Estimated by a model fitted to DFT

compound	functional	remark	work of interfacial separation [J/m2]
cubic Fe(110) on top of cubic PbSe(111)	ML-predicted r²SCAN+rVV10	this method failed a lab check: work of separation	0.78